Estimates, from a fitted model

Columns: ML-estimated high-frequency permittivity; ML-estimated hardness [GPa]
Rb2SiV4O13 | 3.54 4.76
calcium tungsten oxide Ca₂W₃O₈ (P6₃mc) | 5.4 8.9
Cu2ZnSnS0.57Se3.43 (I-4) | 8.7 2.56
NaO₈P₃ | 2.34 3.92
Fe2BAsO7 | 3.81 8.1
BaSnTe3 | 9.3 1.29
gadolinium yttrium sulfide GdY₃S₆ | 6.6 3.24
magnesium zinc lutetium selenide MgZn₅Lu₂Se₉ | 6.1 2.33
rubidium scandium hydride Rb₃ScH₆ | 2.96 1.83
zinc germanide Zn₂Ge | 17.8 3.63
terbium lanthanum vanadium oxide TbLaV₂O₈ | 3.99 5.7
sodium zinc cobalt oxide Na₀.₇₁Zn₀.₁Co₀.₉O₂ | 5.1 5.8
barium lanthanum aluminum oxide BaLaAlO₄ (I4/mmm) | 3.91 7.5
Ge₃Hg₃Li₆PtSe₁₄ | 7.1 1.62
strontium thallium fluoride SrTl₂F₈ | 2.62 1.67
hafnium zirconium selenide Hf₂ZrSe₆ (C2/m) | 9.2 1.81